{"compound": "monoclinic AgO7P2Y", "space_group": "C2, #5", "method": "ML-r2SCAN meta-GGA", "bulk over shear modulus": 2.95}
{"compound": "Ca2PbO4", "space_group": "Pbam", "method": "ML-r2SCAN meta-GGA", "hole density of states mass [m_e]": 4.9}
{"compound": "RbTi2H2F11", "space_group": "P-1", "method": "ML-r2SCAN shifted to the HSE06 gap", "refractive index at 589 nm": 1.49}
{"compound": "Y3Pd2Cu4", "space_group": "C2/m", "method": "ML-r2SCAN meta-GGA", "permittivity at 633 nm (ε2)": 10.9}
{"compound": "rhombohedral FePdPt2Sc4", "space_group": "R-3m, #166", "method": "ML-r2SCAN meta-GGA", "lowest plasmon [eV]": 12.2}
{"compound": "cubic AgAuInLa", "space_group": "F-43m, #216", "method": "ML-r2SCAN meta-GGA", "permittivity at 633 nm (ε2)": 11.7}
{"compound": "orthorhombic CoFe2N3", "space_group": "Imm2, #44", "method": "ML-r2SCAN meta-GGA", "wavelength (dip in reflectance) [nm]": 539}
{"compound": "orthorhombic AuPbYb", "space_group": "Imm2, #44", "method": "ML-r2SCAN meta-GGA", "reflectance (dip in reflectance) [%]": 52.3}
{"compound": "cubic Fe8O7S", "space_group": "Fm-3m, #225", "method": "ML-r2SCAN meta-GGA", "unscreened plasma energy of free electrons [eV]": 1.56}
{"compound": "NaInF4", "space_group": "P21/c", "method": "ML-r2SCAN shifted to the HSE06 gap", "direct absorption at 589 nm [per μm]": 0.0}
{"compound": "Al0.1875Ga0.8125As0.9375Sb0.0625/Al0.875Ga0.125As0.625Sb0.375 heterojunction on GaAs(110)", "method": "ML-HSE06 + spin-orbit coupling", "predicted second layer's gap [eV]": 1.09}
{"compound": "hexagonal CdS", "space_group": "P63mc, #186", "system": "lanthanum substituting for cadmium, defect formation energy minimized over growth conditions", "method": "ML-r2SCAN+rVV10 with HSE06 band edges", "remark": "further charges may be stable", "formation energy with Fermi level at valence band top (charge +1) [eV]": -0.62}
{"compound": "orthorhombic Ag2Al3La2", "space_group": "Cmcm, #63", "method": "ML-r2SCAN meta-GGA", "reflectance (dip in reflectance) [%]": 52.0}
{"compound": "orthorhombic GeLiLuO4", "space_group": "Pnma, #62", "method": "ML-r2SCAN meta-GGA", "highest longitudinal phonon frequency at gamma [cm-1]": 875}
{"compound": "rhombohedral CdIn4OP4", "space_group": "R3m, #160", "method": "ML-r2SCAN+rVV10 and r2SCAN", "largest shear d [pC/N]": 5.0}
{"compound": "monoclinic Au8In2Zn", "space_group": "C2/m, #12", "method": "ML-r2SCAN meta-GGA", "interband ε2 (0.75 eV)": 61}
{"compound": "trigonal Bi5Fr10La3S20Y2", "space_group": "P-31c, #163", "method": "ML-r2SCAN+rVV10 shifted to the HSE06 gap", "birefringence at long wavelengths": 0.062}
{"compound": "trigonal F6Hg3S2Sn", "space_group": "P-3m1, #164", "method": "ML-r2SCAN+rVV10 shifted to the HSE06 gap", "refractive index at 589 nm (across c)": 1.99}
{"compound": "rhombohedral F6RbTl2Y", "space_group": "R-3, #148", "method": "ML-r2SCAN meta-GGA", "hole mass (along c) [m_e]": 6.4}
{"compound": "orthorhombic O5Ra2Sc2", "space_group": "Pbam, #55", "system": "for T = 300 K", "method": "ML-r2SCAN meta-GGA", "median lifetime (heat carriers) [ps]": 14.4}
{"compound": "triclinic C5H5NClAt", "space_group": "P-1, #2", "method": "ML-r2SCAN+rVV10 shifted to the HSE06 gap", "refractive index at 589 nm": 2.04}
{"compound": "TlScCl4", "space_group": "I41/amd", "method": "ML-r2SCAN + spin-orbit coupling", "conduction spin splitting coefficient α [eV Å]": 0.0000}
{"compound": "monoclinic As2Cs2Mg2NpS7Se2", "space_group": "P21/m, #11", "method": "ML-r2SCAN+rVV10", "distance to the next valence band of its spin [eV]": 0.023}
{"compound": "rhombohedral Ba3Se3Te", "space_group": "R-3, #148", "system": "for T = 300 K", "method": "ML-r2SCAN+rVV10", "median speed (heat carriers) [km/s]": 1.57}
{"compound": "orthorhombic O5PV", "space_group": "Pnma, #62", "method": "ML-HSE06 hybrid DFT", "predicted band gap with spin-orbit coupling [eV]": 3.17}
{"compound": "monoclinic As32Be16NiSi16", "space_group": "P2, #3", "method": "ML-r2SCAN meta-GGA", "hole density of states mass [m_e]": 1.10}
{"compound": "rhombohedral Al6Ba2CoO12", "space_group": "R-3, #148", "method": "ML-r2SCAN+U", "Debye temperature [K]": 561}
{"compound": "monoclinic Ac2BiS6Tl3", "space_group": "C2/m, #12", "method": "ML-r2SCAN + spin-orbit coupling", "conduction spin splitting [meV]": 0.0}
{"compound": "tetragonal Co4Cu3", "space_group": "I4/mmm, #139", "method": "ML-r2SCAN meta-GGA", "largest atomic moment [μB]": 2.01}
{"compound": "cubic In2O12Si3Sr3", "space_group": "Ia-3d, #230", "method": "ML-r2SCAN meta-GGA", "predicted gap slope with log volume [eV]": -7.66}
{"compound": "monoclinic AlO5RhZr", "space_group": "P21/c, #14", "method": "ML-r2SCAN meta-GGA", "elastic constant (C11) [GPa]": 321}
{"compound": "monoclinic Br2O6Pt", "space_group": "P21/c, #14", "method": "ML-r2SCAN+rVV10", "cohesive energy with spin-orbit coupling [eV/atom]": 3.02}